Machine-learning estimates for possibly hypothetical materials (not simulated directly):

Within ML-r2SCAN, Gd2AuAg6B4 (space group R-3m) is found to have a bulk over shear modulus of 2.67.